a KNb0.5Sb0.5O3/Ba0.5Sr0.5GeO3 heterostructure on a (001) Ba0.5Pb0.5Zr0.5Ti0.5O3 substrate was studied in an ML model of a dielectric-dependent hybrid with spin–orbit coupling (remark: this method failed a lab check), where its valence band offset ΔE_v (positive if lower in Ba0.5Sr0.5GeO3) equals -0.48 eV.
Within an ML model of a dielectric-dependent hybrid with spin–orbit coupling, a KTaO3/CaZrO3 heterostructure on a (001) LaAl0.25Sc0.75O3 substrate (remark: this method failed a lab check) is found to have a valence band offset ΔE_v (positive if lower in CaZrO3) of 0.32 eV.
Within an ML model of a dielectric-dependent hybrid with spin–orbit coupling, β-Al0.25In0.5Ga1.25O3/β-AlIn0.25Ga0.75O3 on β-Ga2O3(010) (remark: this method failed a lab check) is found to have a valence band offset ΔE_v (positive if lower in β-AlIn0.25Ga0.75O3) of 0.22 eV.
a β-Al1.25In0.5Ga0.25O3/β-AlIn0.25Ga0.75O3 heterostructure on a (001) β-Ga2O3 substrate was studied in an ML model of a dielectric-dependent hybrid with spin–orbit coupling (remark: this method failed a lab check), where its valence band offset ΔE_v (positive if lower in β-AlIn0.25Ga0.75O3) equals 0.03 eV.
Within an ML model of a dielectric-dependent hybrid with spin–orbit coupling, a PbSn0.25Ti0.75O3/Ba0.5Sr0.5Zr0.25Ti0.75O3 heterostructure on a (001) Ba0.5Ca0.5Zr0.25Hf0.75O3 substrate (remark: this method failed a lab check) is found to have a valence band offset ΔE_v (positive if lower in Ba0.5Sr0.5Zr0.25Ti0.75O3) of 0.65 eV.
Within an ML model of a dielectric-dependent hybrid with spin–orbit coupling, HoAlO3/KTaO3 on Y0.5Bi0.5Ga0.75Lu0.25O3(001) (remark: this method failed a lab check) is found to have a valence band offset ΔE_v (positive if lower in KTaO3) of 0.07 eV.
Within an ML model of a dielectric-dependent hybrid with spin–orbit coupling, β-Al1.25In0.25Ga0.5O3/β-Al1.25Ga0.75O3 on β-Al0.75Ga1.25O3(010) (remark: this method failed a lab check) is found to have a valence band offset ΔE_v (positive if lower in β-Al1.25Ga0.75O3) of -0.07 eV.
a Ba0.5Pb0.5TiO3/BaTi0.25Ge0.75O3 heterostructure on a (001) KTa0.25Nb0.75O3 substrate was studied in an ML model of a dielectric-dependent hybrid with spin–orbit coupling (remark: this method failed a lab check), where its valence band offset ΔE_v (positive if lower in BaTi0.25Ge0.75O3) equals 0.74 eV.
β-Al0.75In0.25GaO3/β-Al0.5Ga1.5O3 on β-Al1.5Ga0.5O3(001) was studied in an ML model of a dielectric-dependent hybrid with spin–orbit coupling (remark: this method failed a lab check), where its valence band offset ΔE_v (positive if lower in β-Al0.5Ga1.5O3) equals 0.03 eV.
β-AlGaO3/β-Al1.5In0.25Ga0.25O3 on β-Al0.5Ga1.5O3(−201) was studied in an ML model of a dielectric-dependent hybrid with spin–orbit coupling (remark: this method failed a lab check), where its valence band offset ΔE_v (positive if lower in β-Al1.5In0.25Ga0.25O3) equals -0.06 eV.
a Ca0.5Pb0.5Zr0.25Hf0.75O3/BaZr0.25Sn0.75O3 heterostructure on a (001) PbZr0.5Sn0.5O3 substrate was studied in an ML model of a dielectric-dependent hybrid with spin–orbit coupling (remark: this method failed a lab check), where its valence band offset ΔE_v (positive if lower in BaZr0.25Sn0.75O3) equals 1.47 eV.
a β-Al0.25In0.25Ga1.5O3/β-(Al0.75In0.25)2O3 heterostructure on a (001) β-Al1.25Ga0.75O3 substrate was studied in an ML model of a dielectric-dependent hybrid with spin–orbit coupling (remark: this method failed a lab check), where its valence band offset ΔE_v (positive if lower in β-Al1.5In0.5O3) equals 0.25 eV.